Output of a DFT surrogate for possibly hypothetical materials (not calculations).

According to ML-DFT (r2SCAN), the (110) surface of V2Mn6Os16BeSi7 (Fm-3m) has a surface energy γ of 2.69 J m⁻².

At the ML-RPBE level, the ZrCo3Ga2 (0001) surface (P63/mmc) shows a RPBE adsorption energy of H of -0.54 eV.

At the ML-r2SCAN+rVV10 level, Pb(001) on Ta-ended Ta2N(0001) (ε-Fe2N structure) (remark: this method failed a lab check) shows an ideal work of separation of 2.61 J m⁻².

At the ML-r2SCAN+rVV10 with HSE06 band edges level, an AgAlO2(10-10) [P63/mmc]/AlGaN2(100) [Pmc21] [wurtzite (11-20)] heterostructure shows a valence band offset Ev(AgAlO2) − Ev(AlGaN2) of -0.24 eV.

According to ML-RPBE, the RbAlSe2 (110) surface (I-42d) has a RPBE adsorption energy of H of 1.17 eV.

According to ML-r2SCAN+rVV10, non-crystalline Te71Se20Sn9 (remark: a learned potential made the glass) has a mass per unit volume of 5.62 g/cc.

At the ML-r2SCAN+U+rVV10 level, the YCrSbO6 (0001) surface (P3121) shows a surface energy γ of 1.33 J m⁻².

According to ML-r2SCAN+rVV10, I4/mmm Na4OI2(001) on P-6m2 GaSe(0001), fit 2 (remark: this method failed a lab check) has an ideal work of separation of 0.20 J m⁻².